Estimated by a model fitted to DFT

According to ML-predicted HSE06, a complex of interstitial Co and the Sr_Hf substitutional defect at nearest-neighbour separation in baddeleyite-type HfO2 has a neutral binding energy of 5.78 eV.